ML-r²SCAN predicts that orthorhombic Mg₂Rh₃Al (Cmmm) has a plasma energy ħω_p of 6.2 eV.
ML-r²SCAN predicts that tetragonal TaMo₄Si (P4₂/mmc) has a plasma energy ħω_p of 4.4 eV.
ML-r²SCAN gives Sr3Pd6Al2 (Im-3m) a plasma energy ħω_p of 3.1 eV.
ML-r²SCAN predicts that PrIr2Sb2 (P4/nmm) has a plasma energy ħω_p of 3.8 eV.